* 1L-SnO/NiSi2(111) interface: ML-r²SCAN+rVV10 unrelaxed work of separation 0.86 J/m²
* 1L-SnS2/Ru(0001) interface: ML-r²SCAN+rVV10 unrelaxed work of separation 6.29 J/m²
* 1L-WSe2/Au(100) interface: ML-r²SCAN+rVV10 unrelaxed work of separation 0.70 J/m²
* monolayer BiOI on Ta(100): ML-r²SCAN+rVV10 unrelaxed work of separation 1.09 J/m²
* 1L-GeSe/TiTe2 interface: ML-r²SCAN+rVV10 unrelaxed work of separation 0.33 J/m²
* 1L-MoSi2N4/AuIn2(111) interface: ML-r²SCAN+rVV10 unrelaxed work of separation 0.29 J/m²
* 1L-ZrS2/Mo(100) interface: ML-r²SCAN+rVV10 unrelaxed work of separation 3.11 J/m²
* 1L-Sb2Te3/TiSe2 interface: ML-r²SCAN+rVV10 unrelaxed work of separation 0.27 J/m²
* monolayer WSSe (S side down) on Ti3C2Cl2: ML-r²SCAN+rVV10 unrelaxed work of separation 0.29 J/m²
* 1L-WSe2/Cr(100) interface: ML-r²SCAN+rVV10 unrelaxed work of separation 1.60 J/m²
* 1L-MoSSe (S side down)/TiTe2 interface: ML-r²SCAN+rVV10 unrelaxed work of separation 0.28 J/m²
* 1L-ZrSe2/Au(100) interface: ML-r²SCAN+rVV10 unrelaxed work of separation 0.75 J/m²